P-3m1 Sm₂O₂S (01-11)/C2/m As₂Te₃ (100) heterojunction | ML-r²SCAN+rVV10 with HSE06 band edges (remark: 4f levels left out) | valence offset (film less substrate): -0.98 eV
C2/m SrBi₂O₄ (100)/P4/nmm BiOBr (001) heterojunction | ML-r²SCAN+rVV10 with HSE06 band edges | valence offset (film less substrate): 2.23 eV
Pna2₁ CdP₂ (100)/I-42d BaSiN₂ (001) heterojunction | ML-r²SCAN+rVV10 with HSE06 band edges | valence offset (film less substrate): 0.28 eV
Fm-3m NaF (100)/Fm-3m Rb₂TeCl₆ (100) heterojunction | ML-r²SCAN+rVV10 with HSE06 band edges | valence offset (film less substrate): -2.82 eV
I-42d AgAlTe₂ (110)/F-43m BeSe (110) heterojunction | ML-r²SCAN+rVV10 with HSE06 band edges | valence offset (film less substrate): 0.88 eV
P6₃/mmc WSe₂ (0001)/P-3m1 Nd₂O₃ (01-11) heterojunction, coincidence cell 2 | ML-r²SCAN+rVV10 with HSE06 band edges (remark: 4f levels left out) | valence offset (film less substrate): 1.22 eV
I4₁/amd GdVO₄ (100)/Pm-3m BaSnO₃ (100) heterojunction, coincidence cell 2 | ML-r²SCAN+rVV10 with HSE06 band edges (remark: 4f levels left out) | valence offset (film less substrate): -0.91 eV
Immm RbO (001)/I-42d CuInSe₂ (110) heterojunction | ML-r²SCAN+rVV10 with HSE06 band edges | valence offset (film less substrate): 0.17 eV
P-3m1 Pr₂O₂S (0001)/Fm-3m BaS (100) heterojunction | ML-r²SCAN+rVV10 with HSE06 band edges (remark: 4f levels left out) | valence offset (film less substrate): -0.26 eV
Pnma Sr₂Si (001)/Fm-3m KH (100) heterojunction | ML-r²SCAN+rVV10 with HSE06 band edges | valence offset (film less substrate): 3.27 eV
Fm-3m CaF2(110) on Fd-3m C(111), fit 3 | ML-r²SCAN+rVV10 with HSE06 band edges | valence offset (film less substrate): -1.69 eV
P4/nmm PrOI (001)/F-43m ZnSe (111)A heterojunction, coincidence cell 2 | ML-r²SCAN+rVV10 with HSE06 band edges (remark: 4f levels left out) | valence offset (film less substrate): -1.64 eV
P2/c NiWO₄ (010)/P-31m BaSb₂O₆ (11-20) heterojunction | ML-r²SCAN+rVV10 with HSE06 band edges | valence offset (film less substrate): 0.96 eV
P6₃mc ZnO (10-10)/C2/m In₂Ge₂O₇ (010) heterojunction | ML-r²SCAN+rVV10 with HSE06 band edges | valence offset (film less substrate): 1.19 eV
P-43n Ag₃PO₄ (100)/P2/c ScTaO₄ (010) heterojunction | ML-r²SCAN+rVV10 with HSE06 band edges | valence offset (film less substrate): 0.98 eV
F-43m ScPtSb (100)/Fdd2 Au₂O₃ (010) heterojunction | ML-r²SCAN+rVV10 with HSE06 band edges | valence offset (film less substrate): 1.58 eV